crystal  space group  theory  electron effective mass m* [m_0]
RhGaTl₂Sc₆S₂O₁₀  P6₃/mmc, #194  ML-r2SCAN, without spin-orbit coupling, over all directions  0.93
C13H14Sb4O4  P-1  ML-r2SCAN+rVV10  2.54
C7H5Cl2B3  P-1  ML-r2SCAN+rVV10  4.1
Na6LaPa2Bi3Se12  P1  ML-r2SCAN+rVV10  4.8
Ta2SiO7  C2/c  ML-r2SCAN+rVV10  1.19
Rh₂CaBaRbKF₁₂  Cc, #9  ML-DFT-r2SCAN  9.1
Na3MnCrCoO6  P-1  ML-r2SCAN+U  3.8
BiTlKF₆  P3, #143  ML-DFT-r2SCAN  2.46
K₂TeBrF₅  P2₁/c, #14  ML-DFT-r2SCAN  2.62
Sr₃TeS₂  P3̄m1, #164  ML-r2SCAN+rVV10  0.40
Al₃Ge₆BiO₁₉  P1̄, #2  ML-r2SCAN+U  0.41
Re₃V₆YLa₂O₃₀  P3m1, #156  ML-r2SCAN+rVV10  5.4
CuAs2O6  P42/mnm  ML-r2SCAN+U  1.12
Ag(H2MoO4)(HMoO4)  P21/c  ML-DFT-r2SCAN  5.6
Al₂InRbBr₈  R3̄, #148  ML-r2SCAN+rVV10  0.51
SrCuScTeSe2  Cmcm  ML-r2SCAN+rVV10  0.82
C₄H₅Tc₂O₃P  P2₁/c, #14  ML-r2SCAN+rVV10  8.5
NbUTlO₆  C2, #5  ML-DFT-r2SCAN  30
NpSc₂K₂Se₆  C2/c, #15  ML-r2SCAN+rVV10  6.3
LaGeO₃F  P2₁/m, #11  ML-DFT-r2SCAN  0.59
Cs2SnGe  I-4c2  ML-DFT-r2SCAN  0.74
Ta₂CdRa₃O₉  P3̄m1, #164  ML-DFT-r2SCAN  1.15
Bi₃SrO₄Cl₃  I4mm, #107  ML-r2SCAN+rVV10  0.32
BeLu₂CeLa₂Cs₂O₁₀  P4₂/mmc, #131  ML-DFT-r2SCAN  30